Predictions of a model fitted to DFT for known or invented materials.

- Ba4O4Se3 (space group Pm, #6): ML-r2SCAN r2SCAN band gap before spin-orbit correction 2.4 eV
- Hf2Pd9Ga (space group P4/mmm): ML-r2SCAN worst-axis resistivity scaling figure of merit ρ_0 × λ 45 ×10⁻¹⁶ Ω m²
- La2PtAu3As4 (space group P-4m2): ML-r2SCAN highest plasma frequency ω_p in any direction 4.3 eV
- Ca2O12S3Sr (space group Cmcm, #63): ML-r2SCAN bandgap pressure coefficient α_P 68 meV/GPa
- Ca2Ni3HgAs4 (space group P-4m2): ML-r2SCAN imaginary part of the dielectric function at 633 nm 9
- ZrZn2In (space group P4/mmm): ML-r2SCAN interband ε_2 at 3 eV 15
- AgBaPd12SnSr (space group P4/mmm, #123): ML-r2SCAN CIE 1976 lightness 78
- O13P4Ra3 (space group P-1, #2): ML-r2SCAN θ_D (from mean phonon frequency) 887 K